Surrogate-model predictions for materials that may not exist.

Calculations on a-Te-Ge-Ga (17 at.% Ge and 7 at.% Ga, balance Te) with an ML model of a learned potential yield a mass density ρ_m of 5.4 g cm⁻³. Calculations on amorphous Sb14Si13Se73 with an ML model of a learned potential yield a mass density ρ_m of 4.2 g cm⁻³. Calculations on amorphous Si8Ge11S81 with an ML model of a learned potential yield a mass density ρ_m of 2.0 g cm⁻³. With an ML model of a learned potential, we obtain for amorphous silicon scandium aluminum titanium oxide (Si0.46Sc0.37Al0.09Ti0.08O1.77) a mass density ρ_m of 2.9 g cm⁻³. Calculations on a-Se-Te-Ga-As (36 at.% Te, 12 at.% Ga and 8 at.% As, balance Se) with an ML model of a learned potential yield a mass density ρ_m of 5.0 g cm⁻³. Calculations on a-Se-Te-Ge-Sb (23 at.% Te, 22 at.% Ge and 16 at.% Sb, balance Se) with an ML model of a learned potential yield a mass density ρ_m of 4.9 g cm⁻³. Calculations on amorphous As75Al25 oxide with an ML model of a learned potential yield a mass density ρ_m of 3.3 g cm⁻³. Calculations on amorphous Y66Ga26Sc8 oxide with an ML model of a learned potential yield a mass density ρ_m of 4.8 g cm⁻³. Calculations on a-Te-Se-Si-Sb (21 at.% Se, 14 at.% Si and 2 at.% Sb, balance Te) with an ML model of a learned potential yield a mass density ρ_m of 4.8 g cm⁻³. Calculations on amorphous Se oxynitride with 27% N with an ML model of a learned potential yield a mass density ρ_m of 3.8 g cm⁻³. With an ML model of a learned potential, we obtain for a-Te-Sb-Si-Se (28 at.% Sb, 15 at.% Si and 3 at.% Se, balance Te) a mass density ρ_m of 5.1 g cm⁻³. With an ML model of a learned potential, we obtain for amorphous lanthanum gallium titanium oxide (La0.5Ga0.33Ti0.17O1.585) a mass density ρ_m of 5.3 g cm⁻³.